{"formula": "ZrSe2(0001) [P-3m1] with a Co2MnSi(111) [Fm-3m] overlayer", "xc": "ML-r²SCAN+rVV10 with HSE06 band edges", "remark": "this method failed a lab check", "hole Schottky barrier [eV]": 0.7}
{"formula": "Fr4CrCo6NiO24", "sg": "R-3, rhombohedral", "xc": "ML-r²SCAN shifted to the HSE06 gap", "Δn (long-wavelength limit)": 0.18}
{"formula": "HgAl2Cl8", "sg": "C2/c, monoclinic", "xc": "ML-r²SCAN+rVV10", "vibrational free energy at 1000 K [meV per atom]": -414}
{"formula": "Cu3Co9O16", "sg": "Cm, monoclinic", "xc": "ML-r²SCAN+U", "MFA critical temperature T_c [K]": 111}
{"formula": "B6H8F8N4Pt", "sg": "Pnma, orthorhombic", "xc": "ML-r²SCAN + spin-orbit coupling", "VB spin-splitting coefficient α [eV Å]": 0.000}
{"formula": "magnesium sulfate", "sg": "Cmmm, orthorhombic", "xc": "ML-r²SCAN+U", "vibrational free energy at 1000 K [meV per atom]": -115}
{"formula": "Pb2CdTeS6", "sg": "P21/c", "xc": "ML-r2SCAN", "phonon contribution to the static permittivity": 41}
{"formula": "GeIn2Se4", "sg": "P4/nnc", "case": "at 300 K", "xc": "ML-r²SCAN+rVV10", "median relaxation time of heat-carrying phonons [ps]": 12}
{"formula": "TaSn2", "sg": "C2/m", "xc": "ML-r2SCAN", "ZPE [meV per atom]": 23}
{"formula": "LaMoO4", "sg": "Pnc2, orthorhombic", "xc": "ML-r²SCAN+U and HSE06", "maximum longitudinal piezoelectric strain coefficient [pC/N]": 12}
{"formula": "YRu4Au2", "sg": "R-3m, rhombohedral", "xc": "ML-r2SCAN", "cohesive energy (E_coh) [eV atom⁻¹]": 5.2}
{"formula": "PtAl2/c-BN(001) metal-semiconductor junction", "xc": "ML-r²SCAN with HSE06 band edges", "remark": "this method failed a lab check", "hole Schottky barrier [eV]": 2.8}